Estimates, from a fitted model

ML-estimated bulk modulus [GPa]:
VCoC2 (vanadium cobalt carbide) 258
BeSb (beryllium antimonide) 71
intermetallic V0.87Cr0.13 165
HfMnO4 (hafnium manganese oxide) 206
LuAg3F6 (lutetium silver fluoride) 63
Al2Zn0.66Cu0.34Se4 (aluminum zinc copper selenide) 49.0
Cs3IrICl10 11.0
Zn3Br0.882N0.098O0.05 45.7
SnTe2 (tin telluride) (P-3m1) 31.2
Cr2GeO4 (Fddd) 131
TlGe 39.0
intermetallic HoMn11Mo 118
intermetallic CeRhAg 99
intermetallic La3Rh2 59
intermetallic Ba2Co17 (P63/mmc) 109
Ga2Mo3C (gallium molybdenum carbide) 203
Rb7MnBr9 15.3
In6CrO12 (indium chromium oxide) 166
La4WN6 (lanthanum tungsten nitride) 119
Mg0.1Mn0.9Cr2O4 (magnesium manganese chromium oxide) 199
Zr3Mn2Al0.6Ga5.4 121
TbPt3Ge (terbium platinum germanide) 159
BaNaAs (barium sodium arsenide) 33.7
Hf3GeC2 201